Machine-learning estimates, not calculations

formula & symmetry & case & theory & association energy (As$_{\mathrm{O}}^{3+}$ + W$_{\mathrm{Hf}}^{2+}$ ⇌ (As$_{\mathrm{O}}$–W$_{\mathrm{Hf}}$)$^{5+}$, positive means attraction) [eV] \\
\hline
monoclinic HfO$_{2}$ & #14 & arsenic at the oxygen position paired with tungsten at the hafnium position (As$_{\mathrm{O}}$–W$_{\mathrm{Hf}}$) & ML-predicted HSE06 & -0.67 \\